# Neural-network predictions for possibly hypothetical materials

| Crystal | Theory | Remark | Electron injection barrier [eV] |
|---|---|---|---|
| HfGa2/Ge(110) stack | ML-r2SCAN with HSE06 band edges | this method failed a lab check | 0.44 |